Within ML-HSE06 on a learned potential's paths, migration of the copper vacancy in Be1 Cd1 Cu4 S8 Sn2 (P-42m) (ion charge: 1, path: the easiest) is found to have an E_m of 1.00 eV. S migration by the interstitial mechanism in Nb2S3 (C2/m) (path: the easiest) was studied in ML-r²SCAN+rVV10 on a learned potential's paths, where its E_m equals 0.57 eV. Within ML-HSE06 on a learned potential's paths, migration of the oxygen vacancy in Al1 O6 Tm3 (Ia-3) (ion charge: -2, path: the easiest) is found to have an E_m of 0.82 eV. Within ML-r²SCAN on a learned potential's paths, migration of the silicon vacancy in Cr2 Si2 Yb1 (I4/mmm) (path: the easiest) is found to have an E_m of 1.10 eV.